These notes report only estimates from a machine-learned model of what the named methods would give, not calculations or measurements. Some random noise has been added.

Result for Ni(111) on PtCoO2(01-12) with C impurities at 1.0e15 cm⁻² trapped beneath the film (remark: not checked against measurements), ML-estimated r²SCAN level, separation energy per unit area (after relaxation, impurity kept on the side that minimizes the energy): 1.0 J/m2.
System: Cu(111) bonded to Y2O3(110) with 3.8 atoms/nm² of C in between (remark: this method failed a lab check: a work of adhesion's change between two substrates); functional: ML-estimated r²SCAN+rVV10; work of separation after relaxation: 1.2 J/m2.
The ML-estimated r²SCAN+rVV10 functional places the impurity-modified work of separation for the Cu(001)/Ta3N5(110) stack with 0.88 ML of S between the layers (remark: this method failed its lab check) at 0.5 J/m2.
The ML-estimated r²SCAN number for the relaxed work of adhesion of a layer of Cd(0001) on a substrate of B-terminated Mo2B(001) with S at 1/3 monolayer coverage sandwiched between them (remark: not checked against measurements) is 0.52 J/m2.
ML-estimated r²SCAN+rVV10 predicts the work of separation after relaxation for Au(001)/Ni2B(112) with O at 13.0 atoms per nm² between film and substrate (remark: this method has passed no lab check, and failed one on pairs that react) to be 0.8 J/m2.
For a system consisting of Sb(0001) deposited over B at 6.9 atoms per nm² on Re-terminated ReB2(0001) (remark: this method has passed no lab check, and failed one on pairs that react), the ML-estimated r²SCAN+rVV10 relaxed work of separation (cost per unit area of detaching the film, with the impurity on the more favourable face) is about 1.7 J/m2.
The predicted relaxed separation work for the interface between Pd(111) and WO3(010) containing Al at an areal density of 3.6 nm^-2 (remark: not checked against measurements), using ML-estimated r²SCAN, is 1.0 J/m2.
For a system consisting of TiN(001) bonded to Ru-terminated RuSi(111) with 10.2 atoms/nm² of P in between (remark: not checked against measurements), the ML-estimated r²SCAN relaxed separation work is about 0.7 J/m2.
ML-estimated r²SCAN predicts the relaxed separation work for the Ba(110)-on-Ni2Si(100) interface carrying 1.2e15 atoms/cm² of F (remark: not checked against measurements) to be 1.7 J/m2.
For the work of separation of the Al(111)/HfC(110) interface after the addition of Cl at 4.4 atoms per nm² (remark: this method has passed no lab check, and failed one on pairs that react), ML-estimated r²SCAN+rVV10 yields 2.24 J/m2.
For TiN(001)/NiSi2(110) with 1.1e15 S atoms per square centimetre between film and substrate (remark: this method has passed no lab check, and failed one on pairs that react), the work of adhesion (energy per area to part the interface into relaxed surfaces, leaving the impurity where the energy is lower) expected from ML-estimated r²SCAN+rVV10 is about 1.6 J/m2.
For a system consisting of the TiN(001)/MgO(110) junction incorporating 6.7 atoms/nm² of Si (remark: not checked against measurements), the ML-estimated r²SCAN work of separation after relaxation is 1.1 J/m2.
In the ML-estimated r²SCAN+rVV10 description of the Ru(0001)/SnO2(110) interface after the addition of 14.0 atoms of Cl per square nanometre (remark: this method failed a lab check: a work of adhesion's change between two substrates), the film-substrate work of separation (including relaxation, with the impurity remaining on the surface where it is more stable) is 0.9 J/m2.
ML-estimated r²SCAN work of separation (relaxed separated slabs minus the joined interface, per unit area, with the impurity on its preferred side) for the Sb(0001)/S-terminated Ti2SC(0001) stack with B at an areal density of 1.9 nm^-2 between the layers (remark: not checked against measurements): 0.1 J/m2.
Applied to the Ni(001)/β-gallia-type Ga2O3(010) interface after the addition of 12.4 atoms of N per square nanometre (remark: not checked against measurements), ML-estimated r²SCAN gives the work of adhesion (energy per area to part the interface into relaxed surfaces, leaving the impurity where the energy is lower) as 0.09 J/m2.
ML-estimated r²SCAN+rVV10 puts the work of separation for NiAl(110) on N-terminated ε-TaN-type TaN(11-21) with 0.33 ML of Si trapped beneath the film (remark: this method has passed no lab check, and failed one on pairs that react) at about 2.6 J/m2.
With exchange and correlation described by ML-estimated r²SCAN+rVV10, the relaxed film-substrate work of separation for Co(0001) bonded to PtCoO2(01-12) with 4.3 atoms/nm² of S in between (remark: this method has passed no lab check, and failed one on pairs that react) is about 1.12 J/m2.
